Compound, Symmetry, Functional, Result
Ti5Co2Cu6Ag, Fmm2, ML-r²SCAN, plasma frequency along the direction where it is highest 2.89 eV
In7SbSe20, Cm, ML-r²SCAN + spin-orbit coupling, conduction-electron spin splitting 1.8 meV
UNaF6, P2/c, ML-r²SCAN+rVV10 shifted to the HSE06 gap, n(589 nm) 1.53
NbVSn10, Pmma, ML-r²SCAN, formation energy per atom including spin-orbit coupling 0.06 eV atom⁻¹